# Neural-network predictions for real and hypothetical materials

Formula, Space group, System, Theory, Remark, Result
C10H12F6AsO2P, P-1, -, ML-r2SCAN+rVV10, -, formation enthalpy -0.78 eV per atom
Mn₁₀NaO₂₀, #15, -, ML-r2SCAN+U, -, predicted E_g 0.37 eV
Cl₁₄F₁₈K₇N₂V₈, #11, -, ML-r2SCAN+U and HSE06, -, total (electronic + ionic) dielectric constant 7.6
MoSi₂N₄ monolayer supported on Fe(110), -, -, ML-r2SCAN+rVV10 with HSE06 band edges, this method failed a lab check, E_c − E_F at the interface 0.33 eV
GdMgO₃, #62, (121) slab, an ML model of the study of adsorption in HSE06 (starting from r2SCAN's structures), -, energy of adsorption of HCOO from the Heyd–Scuseria–Ernzerhof (HSE06) functional -1.24 eV
BaTe(100) (Fm-3m)/SrTiO₃(110) (Pm-3m) interface, -, -, ML-r2SCAN+rVV10 with HSE06 band edges, -, valence band offset of BaTe with respect to SrTiO₃ 2.40 eV
Ba₄Ta₂O₉(10-10) (P6₃/m) on a Cu₂O(110) (Pn-3m) substrate, -, -, ML-r2SCAN+rVV10, this method failed a lab check, work per unit area to separate the interface into two free surfaces 1.27 J m⁻²
La₂MgO₄, #1, -, ML-r2SCAN+U, -, K_0 119 GPa
Cr₂Mn₇Nb₂Se₁₈, #89, -, ML-r2SCAN+rVV10, -, G 23.1 GPa
H-terminated diamond(001) contacted by NiSi, -, -, ML-DFT (r2SCAN), -, interfacial energy 2.01 J m⁻²
C8H15N3O2S, P-1, -, ML-r2SCAN+rVV10, -, total (electronic + ionic) dielectric constant 4.10
Au₅Ba₄O₁₅, #8, "neutral oxygen monovacancy (VO), at the O-rich extreme", ML-DFT (r2SCAN), -, E_form -0.24 eV
P(010) (Cmce)/FeGa₃(001) (P4₂/mnm) interface, -, -, ML-r2SCAN+rVV10 with HSE06 band edges, -, valence band offset of P with respect to FeGa₃ 0.63 eV
"β-(Al₀.₆₂₅Ga₀.₃₇₅)₂O₃/β-Ga₂O₃, strained to β-Al₀.₂₅In₀.₂₅Ga₁.₅O₃ (010)", -, -, an ML model of a dielectric-dependent hybrid with spin–orbit coupling, this method failed a lab check, valence band offset of β-Al₁.₂₅Ga₀.₇₅O₃ with respect to β-Ga₂O₃ -0.07 eV
Gd28Te21Mo3Ir10Pt, I4mm, -, ML-r2SCAN+rVV10, -, predicted E_g 0.00 eV
O₇RbRhV₂, #13, (100) slab, ML-r2SCAN+U, -, IP 3.99 eV